Values estimated by a neural network (not simulated directly)

We ran ML-r2SCAN, quasi-harmonic to first order on As1 Be1 Rh1 (Aea2, No. 41) and found that its mean linear thermal expansion at 300 K by r2SCAN is 8 10⁻⁶/K.